Predictions of a model fitted to DFT for materials that may not exist (not simulated directly)

We ran ML-r2SCAN on Mg₂RhPt (Fm3̄m) and found that its predicted band gap is 0.00 eV.

We ran ML-r2SCAN on Tb2BeO4 (I4/mmm) (remark: 4f levels left out) and found that its predicted band gap is 2.69 eV.

We ran ML-r2SCAN0 on Ba₈Zr₇TaO₂₄ (Pm3̄m) and found that its predicted band gap is 0.14 eV.

We ran ML-r2SCAN on La₅Co₂B₂N₅ (P3m1) and found that its predicted band gap is 0.00 eV.

We ran ML-r2SCAN on SrBiNbO6 (P-31c) and found that its predicted band gap is 2.11 eV.

We ran ML-r2SCAN on ScCo₂B₂As (I4/mmm) and found that its predicted band gap is 0.00 eV.

We ran ML-r2SCAN+rVV10 on Ca₃Ni₂Al₉ (Immm) and found that its predicted band gap is 0.00 eV.

When BaZn3O4 (P21) is calculated with ML-r2SCAN0, the predicted band gap is 4.23 eV.